# Estimates from a network trained on simulations for materials that may not exist (not simulated directly)

At the ML-PBEsol + SOC level, triclinic NbAlSb (P1) shows a phonon-limited resistivity at 300 K of 65 μΩ cm.

According to ML-r2SCAN, Ag6InO8(NO3) (Fmm2) has a phonon-limited resistivity at 300 K of 56 μΩ cm.

At the ML-r2SCAN level, HoSi2PRu5 (P6/mmm) shows a phonon-limited resistivity at 300 K of 44 μΩ cm.

According to ML-r2SCAN, HfTaN2 (Pbcm) has a phonon-limited resistivity at 300 K of 44 μΩ cm.

According to ML-r2SCAN, hexagonal Ti7Fe6Si8 (P6/m) has a phonon-limited resistivity at 300 K of 131 μΩ cm.

At the ML-PBEsol + SOC level, tetragonal Sr6La2Al24Pd3 (I4/mmm) shows a phonon-limited resistivity at 300 K of 37 μΩ cm.

At the ML-r2SCAN level, hexagonal Ni9Pd3Se16 (P-6m2) shows a phonon-limited resistivity at 300 K of 58 μΩ cm.

At the ML-r2SCAN level, orthorhombic YFeBi4 (Cmcm) shows a phonon-limited resistivity at 300 K of 88 μΩ cm.

According to ML-PBEsol, tetragonal HfAsP (P4/nmm) has a phonon-limited resistivity at 300 K of 21 μΩ cm.

According to ML-r2SCAN, rhombohedral Al8In16Co3Ni21 (R-3m) has a phonon-limited resistivity at 300 K of 15 μΩ cm.

According to ML-PBEsol + SOC, tetragonal ordered Hf0.5Zr0.5Co (P4/mmm) has a phonon-limited resistivity at 300 K of 19 μΩ cm.

At the ML-r2SCAN level, rhombohedral Ni2PtSn4 (R-3m) shows a phonon-limited resistivity at 300 K of 8 μΩ cm.

At the ML-r2SCAN level, tetragonal TaRh8 (I4/mmm) shows a phonon-limited resistivity at 300 K of 16 μΩ cm.

According to ML-r2SCAN, tetragonal BaCu2SnGe (P4/nmm) has a phonon-limited resistivity at 300 K of 19 μΩ cm.

According to ML-r2SCAN, tetragonal Fe8Si7Ni31Te14S4 (P4mm) has a phonon-limited resistivity at 300 K of 59 μΩ cm.

At the ML-PBEsol level, Ni4Co3 (P4/mmm) shows a phonon-limited resistivity at 300 K of 2.1 μΩ cm.